Ca$_2$NiSO$_6$ in #15; ML-r2SCAN+U; conduction-band effective mass 6.5 m_0
interface of CaHfO$_3$ with PbSnO$_3$, strained to BaTi$_{0.75}$Ge$_{0.25}$O$_3$ (001); an ML model of a dielectric-dependent hybrid with spin–orbit coupling (remark: this method failed a lab check); conduction-band edge of the second layer above that of the first layer -2.65 eV
Ti$_7$(AsO$_4$)$_6$ in #2, (010)-oriented surface; ML-r2SCAN+U; specific surface energy 0.47 J/m^2
In$_2$Sb$_2$B$_3$N$_3$Te$_6$ in #143; ML-rev-vdW-DF2; estimated band-gap energy 0.12 eV